Estimated by a model fitted to DFT

[estimated r2SCAN] polar orthorhombic HfO2, diffusion of Hf-site Fe via Hf vacancies, net charge -5: migration barrier = 2.34 eV
[ML-estimated r2SCAN] zincblende AlAs, W_i diffusion, net charge +4: migration barrier = 2.04 eV
[surrogate HSE06] zinc-blende InP in F-43m, Li on In's site next to Na on In's site: pair binding energy (positive = bound) for Li_In[-] + Na_In[0] -> (Li_In–Na_In)[-] = 0.83 eV
[ML-estimated r2SCAN] fluorite-type NiSi2, diffusion of Ni-site N via Ni vacancies: migration barrier = 2.86 eV